## Si13Sb13Se74 glass (at.%)
ML-HSE06 results
remark: a learned potential made the glass
estimated band gap (tail states excluded): 2.06 eV

## SiO2–TiO2 glass (69 mol% SiO2, 31 mol% TiO2)
ML-r2SCAN results
remark: a learned potential made the glass
estimated energy gap including band tails: 3.50 eV

## amorphous Se70La30 oxide
ML-HSE06 results
remark: a learned potential made the glass
estimated energy gap including band tails: 4.59 eV

## amorphous Mo50Sc26Mg24 oxide
ML-r2SCAN results
remark: a learned potential made the glass
estimated energy gap including band tails: 3.00 eV

## Ge29As26S45 glass (at.%)
ML-HSE06 results
remark: a learned potential made the glass
estimated band gap (tail states excluded): 2.19 eV

## SiO2–La2O3–Ta2O5 glass (69.3 mol% SiO2, 20.9 mol% La2O3, 9.8 mol% Ta2O5)
ML-HSE06 results
remark: a learned potential made the glass
estimated energy gap including band tails: 5.49 eV

## amorphous Se oxide
ML-HSE06 results
remark: a learned potential made the glass
estimated energy gap including band tails: 4.14 eV

## Al6Si10Te78S6 glass (at.%)
ML-HSE06 results
remark: a learned potential made the glass
estimated band gap (tail states excluded): 1.40 eV